A fitted model's guesses (not calculations).

[ML-r2SCAN meta-GGA] Nb3Tc on amorphous Al2O3 (remark: a learned potential made the glass): unrelaxed interfacial separation energy per unit area = 2.72 J/m2
[ML-r²SCAN+rVV10] amorphous Ni54N46 oxide (remark: a learned potential made the glass): density ρ = 4.27 g cm⁻³
[ML-r²SCAN+rVV10 with HSE06 band edges] ordered Hg₀.₂₅Cd₀.₇₅Te [I4̄2m], Nb_{Hg} defect (remark: further charges may be stable): (-/0) charge transition level above the VBM = 1.49 eV
[ML-r2SCAN meta-GGA] Rh [Fm-3m], dilute Ga solute: heat of solution with respect to the pure elemental solute = -1.23 eV
[ML-r²SCAN+rVV10] tetragonal Ta₂Ni (110)/cubic Nb₃Pt (100) (remark: this method failed a lab check): work of separation W_sep = 5.62 J/m2
[ML-r2SCAN meta-GGA] (101̄0) InSrPO surface [P6₃mc], from the bulk band edges: VBM depth below vacuum = 4.30 eV
[ML-r2SCAN meta-GGA] Ga₄Ni₅Ge [P4/m]: room-temperature resistivity = 13.4 micro-ohm cm
[ML-r²SCAN with HSE06's shift] amorphous Hf33Y29Si21La17 oxide (remark: a learned potential made the glass; this method failed a lab check): estimated Eg (Tauc) = 5.75 eV
[ML-r2SCAN meta-GGA] amorphous Si79Sc12Al9 oxynitride with 26% N (remark: a learned potential made the glass): estimated band gap Eg including band-tail states = 3.31 eV
[ML-r2SCAN meta-GGA] (104̄) Zr₆Se₂S surface [P2₁/c]: WF = 3.50 eV
[ML-r2SCAN meta-GGA] amorphous S52Ti48 oxynitride with 40% N (remark: a learned potential made the glass): formation energy per atom = -1.73 eV/atom
[ML-r2SCAN meta-GGA] (0001) Th₄Li₆La₃SrSi₆O₁₀ surface [R3m]: surface formation energy = 0.72 J/m2